Surrogate-model predictions

Calculations on a complex of a Mg_Si substitution and S on the C site in 3C-SiC with estimated HSE06 yield a binding energy for Mg_Si(-1) + S_C(+2) → Mg_Si–S_C(+1) of 1.8 eV.
Calculations on Ba at a site normally held by Hf in the first coordination shell of one As atom in place of a host O atom in monoclinic HfO2 in P21/c with surrogate HSE06 (remark: shallow levels aren't counted) yield a CBM-referenced depth of ε(+1/-1) of 2.97 eV.
With estimated r2SCAN, we obtain for Br_N bound to a nearest-neighbour N vacancy in charge state -1 in wurtzite AlN a hopping barrier for long-range diffusion of 4.91 eV.
With ML-predicted HSE06, we obtain for Li on Al's site next to interstitial Co in alpha-Al2O3 in R-3c a neutral-state association energy of 9.96 eV.
Calculations on Cl on O's site next to a vacancy of Si in orthorhombic Si2N2O with ML-estimated HSE06 (remark: shallow levels aren't counted) yield a location of ε(-2/-3) above the valence band edge of 4.3 eV.
Calculations on the first-neighbour pair formed by a single Mg atom replacing Si and Al occupying one Si site in diamond cubic Si with ML-HSE06 yield a binding energy for Al_Si(-1) + Mg_Si(0) → Al_Si–Mg_Si(-1) of 0.94 eV.
With estimated HSE06, we obtain for a complex of substitutional As on the N sublattice and Na replacing a Ga atom in wurtzite GaN (remark: shallow levels aren't counted) a transition level below conduction band (0/-1) of 2 eV.